A fitted model's guesses for materials that may not exist (not calculations):

With ML-RPBE, we obtain for rhombohedral Rh₅Ag₂ (0001) (space group R3̄m) an adsorption energy of atomic hydrogen at the GGA-RPBE level of 0.17 eV. Calculations on trigonal NbCu₇S₁₄ (0001) (space group P3̄) with an ML model of the study of adsorption in HSE06+D4 (starting from r²SCAN's structures) yield an O adsorption energy (HSE06+D4) of 1.81 eV. With ML-RPBE, we obtain for the (10-11) surface of Rh5Pt6Cu4 (space group P-3m1) a RPBE adsorption energy of OOH of 3.47 eV. Calculations on cubic Sc₂AsP (3 3 1) (space group Fd3̄m) with ML-RPBE yield an adsorption energy of atomic hydrogen at the GGA-RPBE level of 0.21 eV. With ML-DFT (r2SCAN), we obtain for the (11-23) surface of Ta3S (space group R-3c) a r²SCAN adsorption energy of H of -1.12 eV. With an ML model of the study of adsorption in HSE06 (starting from r²SCAN's structures), we obtain for cubic Ni₇Pd₂₄Rh (1 1 1) (space group Pm3̄m) a HSE06-calculated hydrogen adsorption energy ΔE_H of -0.68 eV. Calculations on the (211) surface of V3Te (space group Pm-3n) with an ML model of the study of adsorption in HSE06+D4 (starting from r²SCAN+rVV10's structures) yield an adsorption energy E_ads of CO calculated using HSE06 with the D4 dispersion correction of -3.02 eV. Calculations on monoclinic FeNiSb₄ (3 1 1̄) (space group P2/m) with ML-RPBE yield an adsorption energy of atomic hydrogen at the GGA-RPBE level of 0.05 eV. Calculations on the (111) surface of KTi22N22 (space group P4/mmm) with ML-RPBE yield an adsorption energy of atomic sulfur at the GGA-RPBE level of -1.63 eV. With ML-RPBE, we obtain for trigonal Ta₆Mn₁₆GaRh (011̄1) (space group P3̄m1) an adsorption energy of atomic hydrogen at the GGA-RPBE level of -0.77 eV. Calculations on cubic YIn₂ (3 1 1) (space group Fd3̄m) with ML-RPBE yield an adsorption energy of atomic oxygen at the GGA-RPBE level of -2.08 eV. Calculations on rhombohedral Co₂Sn₃Te₃ (101̄4) (space group R3̄) with ML-DFT (r2SCAN) yield a NH₂ adsorption energy using the regularized-restored SCAN (r²SCAN) functional of -0.11 eV.